Neural-network predictions for possibly hypothetical materials (not calculations).

At the ML-DFT-r2SCAN level, perovskite ZrLaO2N shows an effective mass of a hole (m*h) of 0.99 mₑ.
According to ML-DFT-r2SCAN, a Ta3La gate on a-ZrO2 (remark: a learned potential made the glass) has a work of adhesion Wad for rigid separation of 2.95 J m-2.
According to ML-DFT-r2SCAN, YRh3Ge2 (P6/mmm) has an E_f of -0.85 eV/atom.
According to ML-r2SCAN+U+rVV10 and HSE06, AlAgCs2Cl6 (Fm-3m, No. 225) has an electronic part of the relative permittivity (εel) of 3.11.
At the ML-DFT-r2SCAN level, the (001) face of SnGaNaO4 (P4122, No. 91) shows an ionization potential of 5.95 eV.
According to ML-DFT-r2SCAN, the (11-20) face of Ba3GeO (R32, No. 155) (from the bulk band edges) has an ionization potential of 1.81 eV.
At the ML-r2SCAN with hybrid band edges level, a GaN channel with an a-Ta0.9Nb0.1O2.14N0.24 dielectric (remark: a learned potential made the glass; this method failed a lab check) shows a conduction-band offset ΔEc (Ta0.9Nb0.1O2.14N0.24 relative to GaN) of 0.93 eV.
At the ML-DFT-PBEsol level, V4Ta7Hf7C17 (F-43m, No. 216) shows a G-modulus of 186 GPa.
At the ML-DFT-r2SCAN level, Mg2PtSr3 (Pnma, No. 62) shows a predicted bandgap of 0.00 eV.
At the ML-r2SCAN+rVV10 with HSE06 band edges level, the cubic CoGa(110)/orthorhombic Sc2S3(001) interface (remark: this method failed a lab check) shows an n-type SBH of 0.24 eV.
At the ML-r2SCAN with HSE06's shift level, amorphous Ge–P–Se (13 at.% Ge, 42 at.% P and 45 at.% Se) (remark: a learned potential made the glass; this method failed a lab check) shows a predicted optical band gap (Tauc) of 1.65 eV.
At the ML-DFT-r2SCAN level, the (001) face of UAsSb (P4/nmm, No. 129) shows a work function φ of 4.78 eV.
According to ML-r2SCAN+rVV10, Ga4SiBi2Te (Pbam) has an E_f of -0.03 eV/atom.
According to ML-r2SCAN with HSE06 band edges, Mg_Cu in Cu2Mg2Ba3As4 (P-3m1, No. 164) (remark: further charges may be stable) has a transition level ε(0/+1) measured from the VBM of 0.78 eV.
According to ML-DFT-r2SCAN, AuFe23Sr6 (Fm-3m, No. 225) has a Drude plasma frequency of 2.67 eV.
At the ML-r2SCAN, quasi-harmonic to first order level, Bi4PbSi5O18 (Pm, No. 6) shows a r2SCAN-calculated average linear thermal expansivity at T = 300 K of 5.8 ppm/°C.
According to ML-r2SCAN with HSE06 band edges, F on O's site in SrTi2O6 (Cmcm) (in the growth that favours it most) (remark: further charges may be stable) has a defect formation energy at mid-gap of -0.05 eV.
According to ML-r2SCAN+rVV10, Sn4Ni2Ca3Te3 (P31m, No. 157) has a predicted bandgap of 0.00 eV.
At the ML-DFT-HSE06 level, Zr12K2O25 (P1, No. 1) shows a low-frequency dielectric constant of 18.2.
At the ML-HSEsol level, Cs16Cu15SiSb15Te (Amm2) shows a predicted bandgap of 1.37 eV.
According to ML-DFT-r2SCAN, the a-SiO2/a-HfO2 interface with Nb–Tl oxide interlayer (cation ratio 75:25) (remark: a learned potential made the glass; this method failed a lab check; the HfO2 is largely crystalline) has a shift in threshold voltage of -0.426 V.
At the ML-r2SCAN+U level, Mn3OF5 (C2/m) shows a predicted bandgap of 0.72 eV.
At the ML-DFT-r2SCAN level, the (11-22) face of AlRhSi (P3212, No. 153) shows a work function φ of 4.62 eV.
According to ML-r2SCAN+rVV10, KTiTe2 (R-3m) has a G-modulus of 22.6 GPa.